Estimates, from a fitted model

For each compound: ML-estimated volume per atom [Å³ per atom]; ML-estimated linear thermal expansivity [10⁻⁶/K]; ML-estimated Debye temperature θ_D [K]; ML-estimated shear modulus [GPa]; ML-estimated heat of formation [eV/atom]
Ba1 Ce1 Pb2 S6: 26.0, 15, 211, 22, -1.33
Sr3Ti3H2O10: 11.82, 12, 446, 55, -3.02
H12 Hg1 O4 Rh4 S4 V2: 11.39, 15, 293, 24, -0.71
F1 K1 O3 Si1 Sr1: 15.81, 14, 413, 32, -3.25
Ge1 H7 Li2 Na1: 9.96, 27, 462, 19, -0.12
As4 Bi3 K7 Mo3 O27: 16.57, 19, 263, 19, -1.85
Au2 Ca1 F8: 15.18, 24, 187, 12, -1.95
Au1 F3 Mg3 S3: 16.32, 16, 323, 29, -2.07